| compound | space group | functional | remark | result |
|---|---|---|---|---|
| HfSi2(010) with a hexagonal GaN(11-20) overlayer, fit 2 | - | ML-r2SCAN+rVV10 | this method failed a lab check | work of separation 3.2 J/m² |
| MgGaBi | Pnma | ML-DFT (r2SCAN) | - | plasma frequency 2.7 eV |
| tetragonal PbTiO3(100) with a TaIr3(111) overlayer | - | ML-r2SCAN+rVV10 | this method failed a lab check | work of separation 2.3 J/m² |
| (010)-oriented ScSr2GeSe5 surface | Cmc2_1 | ML-r2SCAN+rVV10 | - | work function 4.7 eV |
| Ru2ScLu | P4_2/nnm | ML-DFT (r2SCAN) | - | shear modulus 60 GPa |
| AsSiS3 | P21/c | ML-r2SCAN+rVV10 | - | bulk modulus 17 GPa |
| Al6Ca5P4O24 | I4_122 | ML-hybrid DFT (HSE06) | - | static permittivity 9 |
| dihafnium nitride (Hf2N) | P4_2/mnm | ML-DFT (r2SCAN) | - | energy of formation -1.3 eV per atom |